Q: What does ML-r²SCAN+rVV10 give for ML MoSSe (S side down) supported on Al (100)?
A: The unrelaxed work of separation is 0.49 J/m².

Q: What does ML-r²SCAN+rVV10 give for Pm-3m MgAg(110) on P-43m Cu3VS4(110) (remark: this method failed a lab check)?
A: The work of separation is 1.13 J/m².

Q: What does ML-r²SCAN give for Ti2CuC [R-3m]?
A: The resistivity at 300 K is 50 μΩ cm.

Q: What does ML-r²SCAN+rVV10 give for SrSc2HfTe6 [P-31c]?
A: The estimated band gap is 0.86 eV.

Q: What does ML-r²SCAN+D3 give for a-S-Sb (47 at.% Sb, balance S) (remark: a learned potential made the glass)?
A: The formation energy is -0.16 eV/atom.

Task: estimate the ML-r²SCAN with HSE06 band edges result for SiGe (001) with a TiC overlayer (remark: this method failed a lab check).
Answer: electron barrier 0.53 eV

Task: estimate the ML-r²SCAN+U+rVV10 result for Hf2TiPbN2O12 [C2].
Answer: energy of formation -2.09 eV per atom

Task: estimate the ML-r²SCAN with HSE06's shift result for amorphous lanthanum niobium titanium oxide (La0.78Nb0.18Ti0.04O1.7) (remark: a learned potential made the glass; this method failed a lab check).
Answer: estimated Tauc gap 4.64 eV

Task: estimate the ML-r²SCAN result for Sc3Ga3Cu6Ag6Sn2 [P63/mmc].
Answer: plasma frequency 3.63 eV

Task: estimate the ML-r²SCAN result for AlVGa3Fe8Pd3 [Cmm2].
Answer: bulk modulus 156 GPa

Q: What does ML-r²SCAN with HSE06 band edges give for Cl incorporated on the O sublattice in La2Ta3O8S2 [Pnnm] (under the most favorable growth conditions for the defect) (remark: further charges may be stable)?
A: The formation energy with Fermi level in mid gap is 2.38 eV.

Task: estimate the ML-r²SCAN result for NaGaTe2 [I-42d].
Answer: electronic permittivity by r2SCAN 6.10

Task: estimate the ML-r²SCAN+rVV10 with HSE06 band edges result for MoN (10-10) on top of PrScO3 (101) (remark: this method failed a lab check; 4f levels left out).
Answer: electron barrier 2.32 eV

Task: estimate the ML-r²SCAN result for MnFe2Sb [Imm2].
Answer: mean linear thermal expansion at 300 K 17.5 ppm/K

Q: What does ML-HSE06 give for Cs6Mg2Ag2Se3SI4 [Pccm]?
A: The estimated band gap is 3.12 eV.

Q: What does ML-HSE06 with spin–orbit coupling give for the junction between InAs and GaAsSb (Sb content 81.25%) on In0.625Al0.375As(001) (remark: this method failed a lab check)?
A: The hole barrier from the first layer into the second is -0.51 eV.

Task: estimate the ML-r²SCAN result for a film of W3In on Al2O3 (remark: a learned potential made the glass).
Answer: unrelaxed work of separation 0.77 J/m²

Q: What does ML-r²SCAN with HSE06 band edges give for F on O's site in Ac2MgSnO6 [P21/c] (remark: further charges may be stable)?
A: The transition level above valence band (0/-1) is 4.66 eV.

Q: What does ML-r²SCAN+rVV10 give for a film of WSe2 (0001) on KTaO3 (100) (remark: this method failed a lab check)?
A: The work of separation is 0.29 J/m².

Q: What does ML-r²SCAN+rVV10 with HSE06 band edges give for GeS (001) with a BaCu2O2 (100) overlayer?
A: The valence offset (film less substrate) is -0.43 eV.

Q: What does ML-r²SCAN with HSE06 band edges give for AlGaN2 (10-10) with a HfAl3 overlayer (remark: this method failed a lab check)?
A: The electron barrier is 1.40 eV.

Task: estimate the ML-r²SCAN+rVV10 result for Cu3Au (111)/TiSi-ended Mn5Si3-structured Ti5Si3 (10−11) (remark: this method failed a lab check).
Answer: work of separation 3.03 J/m²

Q: What does ML-r²SCAN+rVV10 give for BiBr3 [R-3]?
A: The hole mass is 2.94 m_e.

Task: estimate the ML-r²SCAN+rVV10 result for amorphous Ta49Al40Hf11 oxide (remark: a learned potential made the glass).
Answer: formation energy -3.16 eV/atom

Task: estimate the ML-r²SCAN result for the (101) ZrCu2P2 surface [I4/mmm].
Answer: surface energy 0.84 J/m²

Q: What does ML-r²SCAN give for MgRhIn2 [Cmcm]?
A: The bulk modulus is 86 GPa.

Q: What does ML-HSE06 with spin–orbit coupling give for GaP/Al0.3125Ga0.6875As0.8125P0.1875 on GaAs(001) (remark: this method failed a lab check)?
A: The electron barrier from the first layer into the second is 0.30 eV.

Task: estimate the ML-r²SCAN+rVV10 result for a stack of two VNi2Te2 monolayers (remark: this method failed a lab check).
Answer: work of separation 0.381 J/m²

Task: estimate the ML-r²SCAN+rVV10 with HSE06 band edges result for NiTiO3 (10-11) with a MgPdF6 (01-12) overlayer.
Answer: valence offset (film less substrate) -2.20 eV

Task: estimate the ML-r²SCAN result for a film of Ta3Tl on ZrO2 (remark: a learned potential made the glass; this method failed a lab check).
Answer: effective work function 3.98 eV

Task: estimate the ML-r²SCAN+U result for RaMo(AsO4)2 [C2/m].
Answer: bulk modulus 58 GPa

Q: What does ML-r²SCAN+U give for Mg2CoF6 [Cmce] (at a temperature of 300 K)?
A: The isotopically pure lattice thermal conductivity is 7.7 W/(m K).